# Values estimated by a neural network for materials that may not exist

Crystal	Functional	Schottky barrier Φ$_n$ [eV]
Al(001) in contact with V$_2$O$_5$(001)	ML-r2SCAN+rVV10 with HSE06 band edges	0.34
Cd(0001) on SiO2(101) (α-cristobalite structure)	ML-r2SCAN+rVV10 with HSE06 band edges	3.33
Tl(0001) in contact with layered boron nitride-structured BN(0001)	ML-r2SCAN+rVV10 with HSE06 band edges	2.32
La(001) in contact with LiYF$_4$(101)	ML-r2SCAN+rVV10 with HSE06 band edges	2.34
Nb(110) on Li3PO4(010) (lithiophosphate structure)	ML-r2SCAN+rVV10 with HSE06 band edges	3.29
Ni(111) on LaInO3(010) (orthorhombic perovskite structure)	ML-r2SCAN+rVV10 with HSE06 band edges	1.99
Ta(110) in contact with La-ended La$_2$SiO$_5$(010)	ML-r2SCAN+rVV10 with HSE06 band edges	1.79
Re(0001) in contact with diamond-structured C(001)	ML-r2SCAN+rVV10 with HSE06 band edges	4.37